Estimated by a model fitted to DFT

Task: estimate the ML-DFT-HSE06 result for a defect pair of an interstitial lithium atom and phosphorus at the silicon position in α-quartz SiO2 [P3_221, #154].
Answer: complex binding energy (energy cost of separating the pair) for P_Si^{+} + Li_i^{+} → (P_Si–Li_i)^{2+} -1.33 eV

Q: What does ML-estimated DFT-r2SCAN give for vanadium migration by the vacancy mechanism in Ge [Fd-3m] (diamond-cubic, on Ge's site, paired with a vacancy of Ge, charge -2)?
A: The migration barrier is 1.1 eV.

Task: estimate the surrogate DFT-r2SCAN result for migration of the Y_Rh–Vac_Rh pair in fcc Rh.
Answer: migration barrier 2.12 eV

Q: What does ML-DFT-HSE06 give for a defect pair of scandium at the indium position and scandium at the gallium position in ZnGaInO4 [P2/m, #10] (an ordered alloy)?
A: The complex binding energy (energy cost of separating the pair) for Fermi level in the middle of the gap is 0.08 eV.

Task: estimate the ML-predicted DFT-HSE06 result for P on Ga's site next to Si on N's site in wurtzite GaN [P63mc] (remark: shallow levels aren't counted).
Answer: trap level Et − Ev (2+/+) 0.44 eV

Q: What does surrogate DFT-HSE06 give for a defect pair of an interstitial fluorine atom and a germanium substitutional in C [Fd-3m, #227]?
A: The complex binding energy (energy cost of separating the pair) for Fermi level in the middle of the gap is -0.27 eV.

Q: What does estimated DFT-HSE06 give for a defect pair of an interstitial lithium atom and sodium at the titanium position in rutile TiO2 [P4_2/mnm, #136]?
A: The complex binding energy (energy cost of separating the pair) for neutral pair from neutral constituents is 3.43 eV.

Q: What does ML-estimated DFT-r2SCAN give for Sb migration by the interstitial mechanism in CaF2 [Fm-3m] (fluorite-type, charge +5)?
A: The migration barrier is 2.99 eV.

Task: estimate the ML-predicted DFT-HSE06 result for a defect pair of an oxygen vacancy defect and phosphorus at the oxygen position in monoclinic HfO2 [P2_1/c, #14].
Answer: complex binding energy (energy cost of separating the pair) for P_O^{5+} + Vac_O^{2+} → (P_O–Vac_O)^{7+} -1.29 eV

Task: estimate the ML-estimated DFT-HSE06 result for a defect pair of copper at the tin position and aluminum at the tin position in cassiterite (SnO2).
Answer: complex binding energy (energy cost of separating the pair) for Al_Sn^{-} + Cu_Sn^{3-} → (Al_Sn–Cu_Sn)^{4-} -1.02 eV

Task: estimate the surrogate DFT-r2SCAN result for silver interstitial migration in wurtzite AlN (2+ charge state).
Answer: migration barrier 1 eV

Q: What does estimated DFT-HSE06 give for a defect pair of zinc at the silicon position and lutetium at the silicon position in zircon-type ZrSiO4 (remark: shallow levels aren't counted)?
A: The trap level Et − Ev (-/2-) is 1.79 eV.

Q: What does surrogate DFT-HSE06 give for Al on Si's site next to Te on Si's site in 4H-SiC [P63mc]?
A: The complex binding energy (energy cost of separating the pair) for Al_Si^{-} + Te_Si^{+} → (Al_Si–Te_Si)^{0} is 0.52 eV.

Task: estimate the ML-predicted DFT-HSE06 result for a defect pair of tin at the zirconium position and arsenic at the oxygen position in m-ZrO2.
Answer: complex binding energy (energy cost of separating the pair) for As_O^{3+} + Sn_Zr^{0} → (As_O–Sn_Zr)^{3+} 0.85 eV

Q: What does ML-estimated DFT-HSE06 give for a defect pair of an interstitial manganese atom and carbon at the aluminum position in theta-Al2O3?
A: The complex binding energy (energy cost of separating the pair) for Fermi level in the middle of the gap is 1.28 eV.

Task: estimate the surrogate DFT-r2SCAN result for migration of the Si_Cd–Vac_Cd pair in zinc-blende CdTe (neutral charge state).
Answer: migration barrier 1.99 eV

Task: estimate the ML-estimated DFT-HSE06 result for a defect pair of an interstitial fluorine atom and strontium at the molybdenum position in molybdenite (MoS2) [P6_3/mmc, #194].
Answer: complex binding energy (energy cost of separating the pair) for Fermi level at the conduction band minimum -0.16 eV

Task: estimate the estimated DFT-HSE06 result for Sc on B's site next to Ti on B's site in h-BN [P63/mmc].
Answer: complex binding energy (energy cost of separating the pair) for Fermi level at the conduction band minimum 0.5 eV

Q: What does ML-predicted DFT-HSE06 give for boron interstitial migration in rhombohedral AlLaO3 (1- charge state)?
A: The migration barrier is 1.89 eV.

Task: estimate the ML-predicted DFT-HSE06 result for a defect pair of silicon at the zirconium position and magnesium at the hafnium position in ZrHfO4 [Pc, #7] (an ordered alloy).
Answer: complex binding energy (energy cost of separating the pair) for Fermi level at the host's own trapped hole's level 0.73 eV

Task: estimate the ML-DFT-HSE06 result for Be on Si's site next to Y on Si's site in beta-Si3N4 [P63/m].
Answer: complex binding energy (energy cost of separating the pair) for Be_Si^{2-} + Y_Si^{-} → (Be_Si–Y_Si)^{3-} -1 eV

Q: What does ML-DFT-HSE06 give for In on W's site next to Sc on W's site in 2H-WS2 [P63/mmc]?
A: The complex binding energy (energy cost of separating the pair) for Fermi level at the valence band maximum is -0.04 eV.

Task: estimate the ML-DFT-HSE06 result for Ni on Zn's site next to S on O's site in wurtzite ZnO [P63mc] (remark: shallow levels aren't counted).
Answer: trap level Et − Ev (2+/+) 0.22 eV

Q: What does surrogate DFT-HSE06 give for a defect pair of an interstitial potassium atom and a gallium substitutional in diamond cubic Si?
A: The complex binding energy (energy cost of separating the pair) for Ga_Si^{-} + K_i^{+} → (Ga_Si–K_i)^{0} is 0.6 eV.